Estimates, from a fitted model

ML-estimated thermal conductivity k [W/(cm K)]
AuIr2Te3.85S0.15 is 0.0278
CsSc(WO4)2 is 0.0221
Sc0.71Yb1.29Ge2O7 (C2/m) is 0.0387
Cu0.995Nd0.005VO4 is 0.0351
Sn0.33Ge0.67Se is 0.0087
SmPtSi is 0.075
YTlS2 (R-3m) is 0.0150
CdFe2S4 is 0.0402
Sb2O2.67S0.33 is 0.0170
Li2YYbF8 (I41/a) is 0.0299
Li2ZrSeO6 (R3) is 0.0366
TlCr4SbSe8 is 0.0112
Mg2Ge0.67Si0.33 is 0.0385
TmSiSe is 0.101
Na2MgSnTe4 is 0.0068
Tm2Zr2O7 is 0.0188
Ti0.4W0.6C is 0.313
Pt5AgSb is 0.209
MgP1.7As0.3O6 (C2/c) is 0.0384
Ca6Ga2Si3O15 is 0.0230
N1.6As0.4 is 0.072
Sb2ZnGe (I-42d) is 0.071
Ba3Zr2O7 is 0.0233
Ta3B3CO14 is 0.0482